Estimates, from a fitted model

For each compound: ML-estimated band gap [eV]; ML-estimated modulus of compression [GPa]; ML-estimated volume per atom [Å³]; ML-estimated melting point T_m [K]
NdCoO₂ | 1.28, 130, 13.25, 1900
Sr3Ho2(PS4)4 (Pbcn) | 3.17, 37, 23.6, 1200
Mg₂ZnP₂ | 1.87, 64, 18.97, 1600
Tb₄TiS₀.₀₁Se₃.₉₉O₄ | 0.23, 80, 19.08, 1900
GaSb₀.₈₂As₀.₁₈ | 0.64, 60, 27.3, 1000
Ba₂Al₀.₀₃Sc₀.₉₇GaTe₅ | 0.99, 32, 33.7, 1400
Sb₂S₀.₁Se₂.₉ | 1.16, 30, 27.0, 840
Rb₂Al₃Sb₂S₁₀ | 2.67, 19, 26.5, 950
CaBiSO | 1.33, 55, 21.3, 1300
Li₀.₀₂₉₄Cu₀.₇₀₅₆Ga₀.₇₁Ge₀.₂₈₅S₂ | 2.25, 64, 19.50, 1300
Cd₀.₀₇Hg₀.₉₃Se | 0.58, 54, 28.1, 990
Cr₂CoGe₃S₁₀ | 1.51, 43, 20.0, 1200
RbCu₃SiTe₄ | 1.60, 32, 27.9, 1000
KZnCl3 | 6.01, 17, 26.3, 580
Ba₂CaF₆ | 10.48, 62, 17.02, 1500
Te₀.₉Fe₀.₁Se₂ | 1.10, 22, 27.4, 640
DyPrO3 | 5.07, 150, 14.85, 2400
Ge0.8Zr0.2O2 | 4.95, 220, 10.31, 1600
TlInO₂ (R3̄m) | 2.31, 100, 15.51, 1400
Ga₁.₅₆Na₀.₄₄Se₂.₈ | 2.77, 33, 25.2, 1100
OAs (P3̄m1) | 3.27, 16, 17.35, 670
InCuSe0.45S1.55 | 1.37, 65, 21.9, 1300
BiOBr₀.₁I₀.₉ | 1.71, 37, 24.2, 900
EuGa₂SiTe₆ (P1) | 1.20, 29, 31.5, 1000